Estimates, from a fitted model

Columns: ML-estimated thermal conductivity [W/(m K)]; ML-estimated Knoop hardness [GPa]
Zr1.07Cr0.05Ir0.98Sb0.9 = 7.3, 7.8
TiFeSb = 12, 6.4
HgH2O2 = 2.5, 1.52
ClFe3S4 = 4.3, 2.78
CaLa3Au2 = 11, 1.49
Ca3SnO0.97S0.03 = 1.7, 4.40
Na0.96Ag0.04MgF3 (space group Pnma, No. 62) = 3.4, 2.85
RbSrF3 = 2.4, 0.87
CsCaScF6 = 1.8, 2.34
Fe2.14Cu0.86O4 = 7.1, 7.6
Sr6TeSe5 = 4.0, 1.66
Ca1.004Mg0.9427Mn0.0393Fe0.011Zn0.003C2O6 = 5.6, 3.80
CsCo2Cl5 = 1.0, 1.29
Ca2.958Mn0.003Al1.94Fe0.099Si2.82W0.18O12 = 6.2, 14.2
Cs3Rb3PrCl9 = 0.51, 0.443
NaCo2Ag2AsF12 = 1.0, 1.87
AgH = 3.5, 1.14
CsPrSe2O8 = 1.5, 2.61
Bi4Si3Se12 = 0.72, 1.48
H9I2MgZr4 = 5.8, 4.34
AlIn2P3 = 11, 5.4
Sc6Te2S = 4.0, 4.23
PbSn0.15Ti0.85O3 = 1.7, 4.54
Ga2CuO4 = 6.2, 10.2
CrGeSe3 = 2.8, 2.79
FeNiSO = 5.9, 3.24
Nb2Cd3 = 20, 2.83
Mo3NiS4 = 3.5, 4.94
Nb4GeTe4 = 1.2, 3.95
SnPbO2 = 3.0, 2.12
P3Os = 24, 14.6
LiMg3In2AgSe7 = 1.4, 1.77